Compound & Space group & System & Functional & Work function Φ [eV] \\
\hline
Sm$_{3}$Cu$_{4}$Ge$_{13}$ & Pm$\bar{3}$n, #223 & (2 1 1)-oriented surface & ML-r2SCAN & 4.17 \\